Surrogate-model predictions

We ran ML-DFT-r2SCAN on the La3Pt/SiO2 interface (remark: a learned potential made the glass) and found that its work of separation W_sep without relaxation is 2.75 J/m2.

We ran ML-DFT-r2SCAN on the (110) surface of Ca2IrC (P4/mmm) and found that its electron work function is 2.81 eV.

We ran ML-r2SCAN+rVV10 on the CuPd(110)/HfSi(210) (FeB structure) interface (remark: this method failed a lab check) and found that its work of interfacial separation per unit area is 3.65 J/m2.

When non-crystalline SiO$_2$–CaO–La$_2$O$_3$–P$_2$O$_5$ (84.7 mol% SiO$_2$, 9.5 mol% CaO, 3.2 mol% La$_2$O$_3$, 2.6 mol% P$_2$O$_5$) is calculated with ML-DFT-r2SCAN (remark: a learned potential made the glass), the static k value is 5.48.

When a-B0.62P0.38O1.88 is calculated with ML-r2SCAN+rVV10 (remark: a learned potential made the glass), the energy of formation is -2.41 eV/atom.

When rhombohedral Th4H27C20S3N9 (R-3m) is calculated with ML-DFT-HSE06, the estimated band gap E_g is 4.07 eV.

When the InAs–Ge0.9B0.1O1.95 interface is calculated with ML-r2SCAN with hybrid band edges (remark: a learned potential made the glass; this method failed a lab check), the electron tunneling barrier is 2.48 eV.

We ran ML-DFT-r2SCAN on orthorhombic Sc2WB3 (Cmcm) and found that its plasma frequency ω_p is 3.37 eV.

When Pmn21 Cu2MgSiSe4(010) on top of P-3m1 CaMg2N2(0001) is calculated with ML-r2SCAN+rVV10 with HSE06 band edges, the E_v(Cu2MgSiSe4) - E_v(CaMg2N2) is -0.75 eV.

We ran ML-r2SCAN+rVV10 on Cs2PaCl6 (Fm-3m) and found that its hole effective mass m_h* is 41 mₑ.

When amorphous Si80B20 oxynitride with 6% N is calculated with ML-DFT-r2SCAN (remark: a learned potential made the glass), the static k value is 3.85.

We ran ML-r2SCAN+rVV10 on a-Ag0.06Te0.3Se0.64 (remark: a learned potential made the glass) and found that its ρ is 5.19 g/cm^3.

We ran ML-DFT-r2SCAN on monoclinic Ag3YF9 (P21) and found that its electron band mass is 11.1 mₑ.

When cubic Fe3SbF3 (Pm-3m) is calculated with ML-HSEsol, the ΔH_f is -1.22 eV/atom.

When nitrogen on the arsenic site in triclinic Ag2VO2(AsO4) (P-1) (at the defect's most favorable μ limit) is calculated with ML-r2SCAN with HSE06 band edges (remark: further charges may be stable), the formation energy (E_F = E_g/2) is 4.38 eV.

When Fm-3m Au(111) on P21/c SrNb2O6(010) is calculated with ML-r2SCAN+rVV10 with HSE06 band edges (remark: this method failed a lab check), the electron Schottky barrier is 1.19 eV.